| crystal | space group | system | theory | remark | result |
|---|---|---|---|---|---|
| interface of AlAs with InP, pseudomorphic on InP(001) | - | - | ML-HSE06 + spin-orbit coupling | this method failed a lab check | ΔE_c (InP relative to AlAs) -0.33 eV |
| bilayer Hf3Br8 | - | - | ML-r2SCAN+rVV10 | this method failed a lab check | work of adhesion 0.227 J/m^2 |
| CaMg5 | Cmmm | - | ML-r²SCAN | - | estimated VBM–CBM gap 0.00 eV |
| interface of In0.6875Ga0.3125As0.8125P0.1875 with ZnSeTe (62.5% Te), pseudomorphic on InP(001) | - | - | ML-HSE06 + spin-orbit coupling | this method failed a lab check | ΔE_v (In0.6875Ga0.3125As0.8125P0.1875 relative to ZnSe0.375Te0.625) 0.17 eV |
| PbIn3Al4 | No. 123 | - | ML-r²SCAN | - | ħω_p 8.93 eV |
| Y6GeTe3S2 | C2/m | - | ML-r2SCAN+rVV10 | - | estimated VBM–CBM gap 0.00 eV |
| TlSbTe2 | R-3m | (01-12) surface, from the bulk band edges | ML-r2SCAN+rVV10 | - | ionization potential (IP) 4.44 eV |
| RbLiTa2O6 | P4/mmm | - | ML-HSE | - | estimated VBM–CBM gap 3.61 eV |
| ordered Ba2Cd0.5Hg0.5Sb2(1 1 1) surface | No. 4 | - | ML-r²SCAN | - | ionization potential (IP) 3.36 eV |
| GaSi3C3N | No. 20 | - | ML-r²SCAN | - | CBM effective mass 0.37 m_e |
| ScGaGdH3O3 | No. 4 | - | ML-r²SCAN | - | elastic shear modulus 60 GPa |
| BiGa on amorphous ZrO2 | - | - | ML-r²SCAN | a learned potential made the glass | unrelaxed work of separation 0.52 J/m^2 |
| ZrW3Se4S4 | No. 156 | - | ML-HSE | - | estimated VBM–CBM gap 0.80 eV |
| NaNb2Se3 | P63/mmc | (10-11) surface | ML-r²SCAN | - | surface formation energy 0.75 J/m^2 |
| ordered Sr0.5Ca0.5CeSn | No. 59 | - | ML-r²SCAN | - | ħω_p 1.07 eV |
| crystalline Tc3Pt on amorphous Al2O3 | - | - | ML-r²SCAN | a learned potential made the glass | unrelaxed work of separation 1.80 J/m^2 |